Estimates for ideal, clean interfaces

Compound	Theory	Remark	Work of separation [J/m²]
RuB₂ (001) on CaGa₄O₇ (100)	estimated r2SCAN+rVV10	this method failed a lab check: work of separation	2.6
CuMnAs (001) on PbClF (001)	estimated r2SCAN+rVV10	this method failed a lab check: work of separation	0.5
P4/mmm FePt(001) on P4132 Nb3Al2C(100)	estimated r2SCAN+rVV10	-	4.3
BaO-terminated BaTiO₃ (001) (cubic perovskite type)/Sr (001) interface	estimated r2SCAN+rVV10	this method failed a lab check: a work of adhesion's change between two substrates	0.4
Al (110) on Pd₇Se₂ (001)	estimated r2SCAN+rVV10	-	3.9
NaHF₂ (01-12) on SrCN₂ (11-20)	estimated r2SCAN+rVV10	-	0.5
Pnma Co2Si(001) on I-42d CuBSe2(110)	estimated r2SCAN+rVV10	this method failed a lab check: work of separation	2
MoB₂ (10-14) on Nb₃Si₂ (100)	estimated r2SCAN+rVV10	-	3.7
Er (0001) on Sm₂O₂Te (101)	estimated r2SCAN+rVV10	this method failed a lab check: work of separation	2.1
Fm-3m ScS(100) on P2/c MgWO4(110)	estimated r2SCAN+rVV10	this method failed a lab check: work of separation	1.1
TiB (210) (FeB type)/Cu (001) interface	estimated r2SCAN+rVV10	this method has passed no lab check, and failed one on pairs that react	3.7
ScPt₃ (111) on InSbS₃ (001)	estimated r2SCAN+rVV10	this method failed a lab check: work of separation	1.6
ZnSe (110) on UO₃ (110)	estimated r2SCAN+rVV10	-	0.8
CdCl₂ (0001) on NaTmS₂ (0001)	estimated r2SCAN+rVV10	-	0.3
Nb₃Pt (111) on Ra (110)	estimated r2SCAN+rVV10	-	1.7
monoclinic MoO₂ (10-1) on Mo₂B (101)	estimated r2SCAN+rVV10	-	2.9
Na(110) on Ti-ended Ti3AlC2(0001) (312 MAX structure)	estimated r2SCAN+rVV10	this method has passed no lab check, and failed one on pairs that react	1.3
PtGe₂ (110) on Y₃Ge₅ (001)	estimated r2SCAN+rVV10	-	1.7
HfO₂ (110) (polar orthorhombic hafnia structure)/Pt₃Sn (111) interface	estimated r2SCAN+rVV10	this method failed a lab check: a work of adhesion's change between two substrates	1.5
Pt₂Si (101) on HoTl (110)	estimated r2SCAN+rVV10	-	3
tetragonal MoO₂ (001) on NiGe (001)	estimated r2SCAN+rVV10	-	1.5
KZnF₃ (110) on Bi₂In₄S₉ (001)	estimated r2SCAN+rVV10	-	0.8
I4/mmm Mn2Au(001) on Fddd RuGa2(001)	estimated r2SCAN+rVV10	this method failed a lab check: work of separation	3
Fm-3m AgBr(100) on P-4m2 InGaAs2(001) [zincblende (100)]	estimated r2SCAN+rVV10	-	0.9
Mo₃B₂ (100) on Mo₂N (001)	estimated r2SCAN+rVV10	-	5.1
TaN-terminated TaN (11−21) (ε-TaN structure)/CuZn (110) interface	estimated r2SCAN+rVV10	this method has passed no lab check, and failed one on pairs that react	2.5
ZrTe₂ (0001) on Zr₅Te₄ (100)	estimated r2SCAN+rVV10	-	0.3
Pna21 BiInO3(010) on Cmc21 BaZnF4(010)	estimated r2SCAN+rVV10	-	0.8
HgIn (11-20) on WC (10-10)	estimated r2SCAN+rVV10	-	1.7
YSe (100) on Co₂MnSn (100)	estimated r2SCAN+rVV10	-	2.7
Pm-3m LaZn(100) on I4/m Hf5Te4(110)	estimated r2SCAN+rVV10	-	1.5
ZrSi (111) (FeB type)/Al (001) interface	estimated r2SCAN+rVV10	this method has passed no lab check, and failed one on pairs that react	2.4